Machine-learning estimates for materials that may not exist

- indium titanium nitride InTi3N5 (space group P63/mmc, No. 194): ML-r2SCAN density of states at the Fermi energy 0.204 per eV per atom
- Ag5Cu2Al (space group Pbam): ML-r2SCAN RMS Fermi velocity 10.7 ×10⁵ m/s